Surrogate-model predictions

According to ML-r2SCAN+rVV10, orthorhombic Ru$_{2}$Si(001)/tetragonal Sr$_{2}$TiO$_{4}$(001) (remark: this method failed a lab check: work of separation) has an ideal work of separation (W$_{sep}$) of 1.6 J/m².
According to ML-r2SCAN+rVV10, cubic Ni$_{3}$Si(100)/tetragonal SnO(001) (remark: this method failed a lab check: work of separation) has an ideal work of separation (W$_{sep}$) of 2.1 J/m².